Estimates, from a fitted model

# ML-estimated shear modulus [gigapascals]; ML-estimated volume per atom [Å³ per atom]; ML-estimated elastic modulus [GPa]; ML-estimated compression modulus [GPa]
hafnium bromide (HfBr₄), 6.7 32.7 17 11.7
scandium tungsten chromium oxide (Sc₂W₄CrO₁₄), 81 11.45 210 168
thulium manganese oxide (Tm₁.₈₆Mn₀.₁₄O₃), 69 14.02 180 155
Ba0.92Si2.38Ni4Sb9.62, 43.8 22.2 110 81
barium strontium selenide (Ba₀.₉₂Sr₀.₀₈Se), 23.2 35.2 58 41.3
hafnium niobium carbide (Hf₀.₁Nb₀.₉C₀.₉₃), 201 11.36 470 291
Nb₂Y₃ intermetallic, 23.0 26.1 61 67
Nb3Au4, 69 17.16 190 185